Compound  Functional  Remark  Result
In0.25Ga0.75As0.1875Sb0.8125/In0.625Al0.1875Ga0.1875As0.875Sb0.125 heterojunction grown on GaSb(001)  ML-HSE06 with spin–orbit coupling  this method failed a lab check  ΔE_c (In0.625Al0.1875Ga0.1875As0.875Sb0.125 relative to In0.25Ga0.75As0.1875Sb0.8125) -0.3 eV
ZnSe/MgS0.25Se0.75 heterojunction grown on ZnTe(110)  ML-HSE06 with spin–orbit coupling  this method failed a lab check  ΔE_c (MgS0.25Se0.75 relative to ZnSe) 0.8 eV